Neural-network predictions for known or invented materials (not simulated directly):

With ML-r2SCAN, we obtain for Ca<sub>3</sub>La<sub>2</sub>Si<sub>5</sub> [Pnma, orthorhombic] an atomic volume of 25 Å³ per atom. With ML-PBEsol+U, we obtain for Cu<sub>2</sub>PO<sub>4</sub> [P-1, triclinic] an ionic dielectric constant of 6.